Estimates, from a fitted model

Columns: ML-estimated C_44 [GPa]; ML-estimated bulk modulus [GPa]; ML-estimated Young's modulus [GPa]; ML-estimated T_m [kelvin]; ML-estimated volume per atom [Å³/atom]
Ni$_{0.93}$Cr$_{0.07}$: 138, 197, 230, 1597, 10.96
Al2Fe0.21Ni0.79O4: 130, 215, 250, 2049, 9.44
Mg0.95Co0.05O2H2: 24.3, 42.7, 90, 990, 8.11
LiCdF$_{3}$: 25.6, 69, 75, 1099, 11.72
AgLaCl4: 10.5, 38.3, 33, 866, 25.6
Ti$_{3}$Ga$_{2}$C$_{6}$H$_{3}$O$_{15}$: 22.5, 46.5, 70, 908, 11.97
Cs$_{1.9}$Rb$_{0.1}$AgBiCl$_{6}$: 8.6, 27.0, 25, 801, 31.6
B$_{2}$Pd: 102, 225, 220, 1645, 9.31
IrC: 102, 311, 330, 1905, 10.64
Os$_{5}$GeFe$_{2}$: 140, 290, 310, 1913, 13.57
P6$_{3}$/mmc SnRu: 68, 133, 170, 1743, 18.67
Fe₂DyGe₂Si: 69, 134, 180, 1442, 15.54
Pt$_{3}$Te$_{8}$: 41.6, 61, 80, 1256, 25.5
Fe$_{0.38}$Li$_{0.62}$: 22.9, 41.7, 44, 802, 14.84
SnIF: 7.1, 21.5, 24, 576, 27.1
Cs$_{2}$Hf$_{2}$AgBiF$_{14}$: 15.1, 40.0, 43, 950, 16.93
Cr$_{0.05}$Pt$_{0.95}$: 84, 281, 180, 1845, 15.05
SrNF: 26.5, 61, 78, 1280, 16.05
Ti$_{2}$P$_{5}$: 75, 129, 200, 1442, 14.93
Cs4Rb3Ti2Cu3Cl21: 6.2, 14.6, 19, 697, 28.4
GdSn: 30.7, 61, 90, 1763, 27.8
Si$_{1.21}$Ni$_{2.79}$: 68, 195, 200, 1446, 10.95
Cu$_{3}$Pb: 37.8, 98, 90, 976, 15.05
P321 Nb$_{7}$PrO$_{19}$: 58, 173, 140, 1638, 12.52